Wherever a method is named below, the value is a machine-learned estimate of what it would give, not a calculation or measurement. Some random noise has been added.

What does surrogate HSE06 give for the defect-defect binding energy of the nearest-neighbour configuration of an interstitial N atom and P at a site normally held by As in BAs (F-43m) (remark: all defects neutral)? 0.6 eV.
Applied to the Al interstitial immediately neighbouring a vacancy left by a missing O atom in LaAlO3, surrogate HSE06 gives the neutral-state binding energy as 2.0 eV.
The predicted pairwise binding energy for rhombohedral LaAlO3 with Ni at a site normally held by La sitting right next to In substituting for La (remark: all defects neutral), using surrogate HSE06, is -0.24 eV.
Checked the surrogate HSE06 association energy (energy released on pairing, with all species neutral) for the nearest-neighbour configuration of one Si atom in place of a host W atom and Mg substituting for W in monolayer WS2 and got about 1.54 eV.
As for an interstitial Au atom and the Al interstitial on neighbouring sites in bulk 2H-WS2 (remark: all defects neutral), the defect-defect binding energy with surrogate HSE06 comes out at 1.1 eV.
This section concerns a pair of adjacent defects in GaP (F-43m) comprising one As atom in place of a host Ga atom and one Bi atom in place of a host P atom, whose binding energy (energy released when two neutral defects form a neutral pair) in surrogate HSE06 is about 1.1 eV.
For a system consisting of the Fe interstitial adjacent to substitutional Sb on the N site in BN (F-43m), the surrogate HSE06 pairing energy (isolated neutral defects minus neutral pair, positive if bound) is about 0.76 eV.
When the 1NN complex of a single S atom replacing O with a vacancy on the Zr sublattice in monoclinic ZrO2 is treated with surrogate HSE06, the neutral-pair binding energy is about 4.82 eV.
